Crystal & Space group & System & Method & Remark & Result \\
\hline
orthorhombic Li2CdSiSe4 & Pmn2_1, orthorhombic & missing lithium atom & an ML model of the study of a defect (r2SCAN, against HSE06's band edges) & further charges may be stable & defect's formation energy in mid-gap, under the growth that favours it 0.2 eV \\
Mg2V2O7 & P21/c & Al on Mg's site, in the growth that favours it most & ML-r2SCAN with HSE06 band edges & further charges may be stable & formation energy with Fermi level in mid gap -0.3 eV \\